Surrogate-model predictions.

We ran ML-r2SCAN shifted to the HSE06 gap on CaMg2FeH8 (space group P-3m1, No. 164) and found that its ideal solar cell efficiency for a 0.5 μm thick absorber with direct absorption only is 0.0 %. When SrMgAl3Zn2Pb (space group Imm2, No. 44) is calculated with ML-r2SCAN, the Fermi-surface rms average of vF is 7.9 ×10⁵ m/s. When Sr8In2As (space group C2/m, No. 12) is calculated with ML-r2SCAN, the Debye temperature θD is 161 K. When MgTiPtZn (space group F-43m) is calculated with ML-r2SCAN, the speed of sound (transverse waves) is 2.43 km/s. We ran ML-r2SCAN+rVV10 on cubic TiC (100) with an orthorhombic Sr2PdO3 (001) overlayer and found that its shortest film–substrate distance is 2.12 Å. We ran ML-r2SCAN on La3AlS2 (space group P-3m1) and found that its solar-weighted absorptance of an optically thick sample is 50.1 %. When Sc3Al2ZnCo3Rh3 (space group P-3m1, No. 164) is calculated with ML-r2SCAN, the interband imaginary permittivity ε″ at 0.5 eV is 59. When B6Se2S4O27 (space group C2, No. 5) is calculated with ML-r2SCAN+rVV10 shifted to the HSE06 gap, the birefringence at 589 nm is 0.060. We ran ML-r2SCAN on CaLa2Zn2 (space group P4/mbm, No. 127) and found that its small-sphere absorption in water over the 400–700 nm range is 29.6 μm²/μm³. We ran ML-r2SCAN on Sr2Hf2Al2Ir3Au (space group P-4m2, No. 115) and found that its L* is 73.2. When Sr2Ir3Bi (space group P-3) is calculated with ML-r2SCAN, the interband imaginary permittivity ε″ at 5 eV is 6.50. We ran ML-r2SCAN on Fe3ZnN (space group R-3m, No. 166) and found that its second-order elastic constant C13 is 95 GPa.